Surrogate-model predictions for materials that may not exist

1. Ta3NbSe2 (space group #99): ML-DFT-r2SCAN plasmonic figure of merit −ε′/ε″ at 633 nm 0.11
2. Y3RuAg2 (space group #123): ML-DFT-r2SCAN plasmonic figure of merit −ε′/ε″ at 633 nm 0.27
3. Ir2Zn2Ga (space group #164): ML-DFT-r2SCAN plasmonic figure of merit −ε′/ε″ at 633 nm 0.21
4. NiInSi2 (space group #162): ML-r2SCAN+rVV10 plasmonic figure of merit −ε′/ε″ at 633 nm 0.08
5. La3Pd4Ge2 (space group #12): ML-DFT-r2SCAN plasmonic figure of merit −ε′/ε″ at 633 nm 0.30
6. LiYbCu2P2 (space group #164): ML-DFT-r2SCAN plasmonic figure of merit −ε′/ε″ at 633 nm 0.01
7. ZnCuSn2Pd8 (space group #38): ML-DFT-r2SCAN plasmonic figure of merit −ε′/ε″ at 633 nm 0.41
8. Ca2H4AlSn3 (space group P-4m2): ML-DFT-r2SCAN plasmonic figure of merit −ε′/ε″ at 633 nm 0.00
9. Tl3TaO2 (space group #160): ML-r2SCAN+rVV10 plasmonic figure of merit −ε′/ε″ at 633 nm 1.22
10. MgHfSnCu (space group I4mm): ML-DFT-r2SCAN plasmonic figure of merit −ε′/ε″ at 633 nm 0.02
11. ScSiTi2N4 (space group #10): ML-DFT-r2SCAN plasmonic figure of merit −ε′/ε″ at 633 nm 0.72
12. Ba3Zn5Cu8Pt3 (space group #189): ML-DFT-r2SCAN plasmonic figure of merit −ε′/ε″ at 633 nm 0.54
13. Sc6IrPd5 (space group #65): ML-DFT-r2SCAN plasmonic figure of merit −ε′/ε″ at 633 nm 0.72
14. Y4CuAl3 (space group #123): ML-DFT-r2SCAN plasmonic figure of merit −ε′/ε″ at 633 nm 0.04
15. Sr2Co3Ga (space group #166): ML-DFT-r2SCAN plasmonic figure of merit −ε′/ε″ at 633 nm 0.20
16. Ca3Mg3Ga6Fe2Pd4 (space group Cm): ML-DFT-r2SCAN plasmonic figure of merit −ε′/ε″ at 633 nm 0.49
17. Pt3AuMg6 (space group #166): ML-DFT-r2SCAN plasmonic figure of merit −ε′/ε″ at 633 nm 0.86
18. Ba4Ca3La2Al21Zn6 (space group #123): ML-DFT-r2SCAN plasmonic figure of merit −ε′/ε″ at 633 nm 0.13
19. HfAl2CuSiMo (space group #87): ML-DFT-r2SCAN plasmonic figure of merit −ε′/ε″ at 633 nm 0.00
20. FeCr4Al (space group #216): ML-DFT-r2SCAN plasmonic figure of merit −ε′/ε″ at 633 nm 0.08
21. In3Ni2Rh3 (space group #189): ML-DFT-r2SCAN plasmonic figure of merit −ε′/ε″ at 633 nm 0.28
22. Ni6GaAl (space group #121): ML-DFT-r2SCAN plasmonic figure of merit −ε′/ε″ at 633 nm 0.48
23. Cu5Pt6Sb (space group #10): ML-DFT-r2SCAN plasmonic figure of merit −ε′/ε″ at 633 nm 0.31
24. PtSc6Te4 (space group #63): ML-DFT-r2SCAN plasmonic figure of merit −ε′/ε″ at 633 nm 0.04
25. Ca3SrAg4 (space group #123): ML-DFT-r2SCAN plasmonic figure of merit −ε′/ε″ at 633 nm 0.58
26. Nd2Rh4In3 (space group #12): ML-DFT-r2SCAN plasmonic figure of merit −ε′/ε″ at 633 nm 0.09
27. Mn4AgBi (space group C2/m): ML-DFT-r2SCAN plasmonic figure of merit −ε′/ε″ at 633 nm 0.07
28. Nb2ZnB6 (space group #191): ML-DFT-r2SCAN plasmonic figure of merit −ε′/ε″ at 633 nm 0.05
29. MgTa4GaC2 (space group #187): ML-DFT-r2SCAN plasmonic figure of merit −ε′/ε″ at 633 nm 0.04
30. Ca2La8Co2As2O5 (space group #71): ML-DFT-r2SCAN plasmonic figure of merit −ε′/ε″ at 633 nm 0.00
31. Y2Hf2Si2Ge3Pt4 (space group #229): ML-DFT-r2SCAN plasmonic figure of merit −ε′/ε″ at 633 nm 0.01
32. Pt5AuSi (space group R3): ML-DFT-r2SCAN plasmonic figure of merit −ε′/ε″ at 633 nm 0.40